Provenance: each value below was estimated by a machine-learned model emulating the named method, and none was calculated or measured. Some random noise has been added.

For the binding energy E_b (isolated defects minus complex) for neutral pair from neutral constituents of the complex formed by Zr in an interstitial position and substitutional Nb in α-Ge, ML-predicted HSE06 yields about 1.6 eV.
Evaluating the pair binding energy (neutral pair from neutral constituents, positive if bound) for Mo on Si's site next to interstitial N in diamond cubic Si (Fd-3m) with ML-predicted HSE06 gives 1.9 eV.
For a system consisting of the Cr_i defect held at a dopant-vacancy complex of composition Sb3V in diamond-cubic Ge (Fd-3m), the ML-predicted HSE06 trapping energy (energy released when the neutral cluster binds one more neutral interstitial) is about 2.01 eV.
Going by ML-predicted HSE06, the Eb (positive = bound) for neutral defects for a Ta_Ge-W_i pair in zincblende SiGe (modeled as an ordered alloy) should be 1.60 eV.
Result for Bi on Si's site next to Nb on Ge's site in zinc-blende SiGe (F-43m, an ordered alloy), ML-predicted HSE06 level, E_bind (neutral pair from neutral constituents, energy released on pairing): about 0.98 eV.
Turning to the vacancy-centred Sb2V cluster in diamond cubic Si (Fd-3m) after capturing the Cu_i defect (remark: all defects neutral), the ML-predicted HSE06 incremental interstitial binding energy amounts to 3.40 eV.
ML-predicted HSE06 predicts the E$_b$ for neutral defects (positive if bound) for the W$_{Si}$-Hf$_{Si}$ complex in zinc-blende Si$_{0.5}$Ge$_{0.5}$ (an ordered alloy) to be 0.6 eV.
The ML-predicted HSE06 result for the binding energy for neutral pair from neutral constituents (> 0 is attractive) of the Y–Cl complex (Y_Ge–Cl_i) in Ge is 2.1 eV.
With ML-predicted HSE06, the neutral-interstitial binding energy for Ge containing interstitial Zr attached to a vacancy decorated with three Bi on adjacent substitutional sites is 1.29 eV.
Note that the ML-predicted HSE06 capture energy (drop in energy on adding one neutral interstitial to the neutral cluster) for an extra Ni atom between lattice sites trapped by a single S4V defect in silicon (Si) is 0.4 eV.
We report the ML-predicted HSE06 pairing energy (neutral defects, isolated defects minus complex) for the (Cd(Ge) + Se(Ge)) complex in zinc-blende SiGe (compositionally ordered alloy) as 1.6 eV.
If you need the E_bind for neutral pair from neutral constituents (positive means attraction) for the vacancy–bromine complex (Vac_Si–Br_Si) in zinc-blende SiGe (an ordered alloy), ML-predicted HSE06 gives about 2.5 eV.
We report the ML-predicted HSE06 binding energy (neutral defects, positive if bound) for the complex formed by copper at an interstitial site and platinum at the silicon position in zincblende Si$_{0.5}$Ge$_{0.5}$ (compositionally ordered alloy) as about 1.69 eV.
Next is F on Si's site next to interstitial Nb in diamond cubic Si (Fd-3m), where ML-predicted HSE06 puts the binding energy of the complex (neutral pair from neutral constituents, positive = bound) at about 3.1 eV.
ML-predicted HSE06 predicts the binding energy (positive if they attract) (between neutral defects) for interstitial Cu next to interstitial Hf in zinc-blende SiGe (F-43m, an ordered alloy) to be about 1.35 eV.
